Estimates, from a fitted model

For each compound: ML-estimated thermal conductivity k [W/(m K)]; ML-estimated shear modulus [GPa]; ML-estimated highest optical phonon frequency [cm-1]
Lu2Re2O7 3.3, 91, 759
tetragonal TlCd2AlS4 (I-42m, no. 121) 1.1, 16.0, 445
Ca2Er2O5 2.3, 67, 646
SbH9N7Cl2 1.5, 6.4, 3278
Tl3Cr3Ni2Se2S6 1.0, 25.5, 376
AlVZr2 15, 40.6, 311
NdS13 1.3, 8.1, 544
LiHgAsO4 2.5, 26.0, 855
MnSe3As 3.4, 17.8, 292
YSmO3 2.5, 73, 615
CoPTe3 2.5, 17.6, 448
CsBaH3 2.0, 10.8, 788
Rb2HfSi3O9 2.1, 46.0, 1084
tetragonal Sm2Ni2Cu (P4/mbm, no. 127) 15, 25.6, 209
Mn0.75Fe1.25Ge3 6.4, 66, 310
orthorhombic Hg0.8Sn0.2S (Pnma, no. 62) 0.60, 14.4, 331
Ta2NiSe6 4.3, 22.7, 284
Yb3BO6 4.1, 68, 1010
Si3P4Pd 9, 54, 519
Y3Co5O12 7.7, 90, 714
LiRb5Te3 0.9, 6.8, 229
MnNiO2 10, 71, 418
Cu2S2Hg 0.71, 21.0, 346
CdBr 1.1, 9.0, 184